crystal	space group	system	theory	activation barrier for hopping [eV]
Sc3AlN4	Cm	N migration by the vacancy mechanism, charge: -3, path: the easiest	ML-HSE06 on a learned potential's paths	1.8
Sn2HgCdCu4S8	P-42m	diffusion of interstitial Cu, ion charge: 1, path: the easiest	ML-HSE06 on a learned potential's paths	0.2
AuCr11Al2Se20	Pnnm	Cr vacancy hopping, ion charge: 2, path: the easiest	ML-r2SCAN+rVV10 on a learned potential's paths	1.5
CaBiO4B	Pnma	diffusion of interstitial Ca, ion charge: 2, path: the easiest	ML-HSE06 on a learned potential's paths	0.3